Si18.3Nb7.4Ge6.4O67.9 glass
functional: ML-r2SCAN with HSE06's shift
remark: a learned potential made the glass; this method failed a lab check
estimated Tauc gap: 4.9 eV

Si14.9Ta12.7P2.2K1.9O68.2 glass
functional: ML-r2SCAN with HSE06's shift
remark: a learned potential made the glass; this method failed a lab check
estimated Tauc gap: 5.1 eV

amorphous Si21As8Bi16Te55
functional: ML-r2SCAN with HSE06's shift
remark: a learned potential made the glass; this method failed a lab check
estimated Tauc gap: 1.0 eV

B34.8Ti4.3O60.9 glass
functional: ML-r2SCAN with HSE06's shift
remark: a learned potential made the glass; this method failed a lab check
estimated Tauc gap: 5.1 eV

amorphous Si94Ca6 oxynitride with 35% N
functional: ML-r2SCAN with HSE06's shift
remark: a learned potential made the glass; this method failed a lab check
estimated Tauc gap: 5.4 eV

Si3S7 glass
functional: ML-r2SCAN with HSE06's shift
remark: a learned potential made the glass; this method failed a lab check
estimated Tauc gap: 3.5 eV

amorphous Sc42Hf41La17 oxide
functional: ML-r2SCAN with HSE06's shift
remark: a learned potential made the glass; this method failed a lab check
estimated Tauc gap: 5.4 eV

P22.5Si7.1O70.4 glass
functional: ML-r2SCAN with HSE06's shift
remark: a learned potential made the glass; this method failed a lab check
estimated Tauc gap: 7.4 eV

Ge23Bi5.8Ti5.5O65.7 glass
functional: ML-r2SCAN with HSE06's shift
remark: a learned potential made the glass; this method failed a lab check
estimated Tauc gap: 4.5 eV

GeAsTeSe glass (atomic ratio Ge:As:Te:Se = 28:34:12:26)
functional: ML-r2SCAN with HSE06's shift
remark: a learned potential made the glass; this method failed a lab check
estimated Tauc gap: 0.8 eV

amorphous SiBON (22.5 at.% Si, 18.4 at.% B, 31.9 at.% O and 27.2 at.% N)
functional: ML-r2SCAN with HSE06's shift
remark: a learned potential made the glass; this method failed a lab check
estimated Tauc gap: 5.1 eV

Y11.3Zr9.2Ti7.5Ta6.2O65.8 glass
functional: ML-r2SCAN with HSE06's shift
remark: a learned potential made the glass; this method failed a lab check
estimated Tauc gap: 4.5 eV

amorphous hafnium silicon niobium oxide (Hf0.78Si0.12Nb0.1O2.05)
functional: ML-r2SCAN with HSE06's shift
remark: a learned potential made the glass; this method failed a lab check
estimated Tauc gap: 4.5 eV

In30.9Nb5.7Ga1.1O62.3 glass
functional: ML-r2SCAN with HSE06's shift
remark: a learned potential made the glass; this method failed a lab check
estimated Tauc gap: 2.8 eV

NaAsTe glass (atomic ratio Na:As:Te = 21:25:54)
functional: ML-r2SCAN with HSE06's shift
remark: a learned potential made the glass; this method failed a lab check
estimated Tauc gap: 0.8 eV

La37.3Si6.1O33.4N23.2 glass
functional: ML-r2SCAN with HSE06's shift
remark: a learned potential made the glass; this method failed a lab check
estimated Tauc gap: 3.0 eV

LuAsTe glass (atomic ratio Lu:As:Te = 5:47:48)
functional: ML-r2SCAN with HSE06's shift
remark: a learned potential made the glass; this method failed a lab check
estimated Tauc gap: 0.7 eV

amorphous Ta77Ge17Ga6 oxide
functional: ML-r2SCAN with HSE06's shift
remark: a learned potential made the glass; this method failed a lab check
estimated Tauc gap: 4.8 eV

Si24B5.8Li4Ge2.5O63.7 glass
functional: ML-r2SCAN with HSE06's shift
remark: a learned potential made the glass; this method failed a lab check
estimated Tauc gap: 6.5 eV

GaSbTe glass (atomic ratio Ga:Sb:Te = 16:48:36)
functional: ML-r2SCAN with HSE06's shift
remark: a learned potential made the glass; this method failed a lab check
estimated Tauc gap: 0.4 eV

Zr20.1B8.6Y7.2O64 glass
functional: ML-r2SCAN with HSE06's shift
remark: a learned potential made the glass; this method failed a lab check
estimated Tauc gap: 5.3 eV

SnGeAsTe glass (atomic ratio Sn:Ge:As:Te = 24:33:14:29)
functional: ML-r2SCAN with HSE06's shift
remark: a learned potential made the glass; this method failed a lab check
estimated Tauc gap: 0.3 eV

TiAgSiSe glass (atomic ratio Ti:Ag:Si:Se = 64:11:7:18)
functional: ML-r2SCAN with HSE06's shift
remark: a learned potential made the glass; this method failed a lab check
estimated Tauc gap: 2.7 eV

amorphous Y90La10 oxide
functional: ML-r2SCAN with HSE06's shift
remark: a learned potential made the glass; this method failed a lab check
estimated Tauc gap: 5.2 eV

amorphous Al47B20Pd19Y14 oxide
functional: ML-r2SCAN with HSE06's shift
remark: a learned potential made the glass; this method failed a lab check
estimated Tauc gap: 4.0 eV

Ta21.9La9.4O68.8 glass
functional: ML-r2SCAN with HSE06's shift
remark: a learned potential made the glass; this method failed a lab check
estimated Tauc gap: 4.9 eV

Sn23Ti7.8Al1.7B1.4O66.2 glass
functional: ML-r2SCAN with HSE06's shift
remark: a learned potential made the glass; this method failed a lab check
estimated Tauc gap: 3.3 eV

Zr16.6Si11.1Ta4.9O67.5 glass
functional: ML-r2SCAN with HSE06's shift
remark: a learned potential made the glass; this method failed a lab check
estimated Tauc gap: 5.2 eV

Hf25Al5.7Nb3O66.2 glass
functional: ML-r2SCAN with HSE06's shift
remark: a learned potential made the glass; this method failed a lab check
estimated Tauc gap: 4.5 eV

Si30.2Mg13.6O20.8N35.4 glass
functional: ML-r2SCAN with HSE06's shift
remark: a learned potential made the glass; this method failed a lab check
estimated Tauc gap: 4.8 eV

ZnSnTe glass (atomic ratio Zn:Sn:Te = 57:3:40)
functional: ML-r2SCAN with HSE06's shift
remark: a learned potential made the glass; this method failed a lab check
estimated Tauc gap: 1.4 eV

Al20.6Ti12.5Hf3.7O63.2 glass
functional: ML-r2SCAN with HSE06's shift
remark: a learned potential made the glass; this method failed a lab check
estimated Tauc gap: 4.3 eV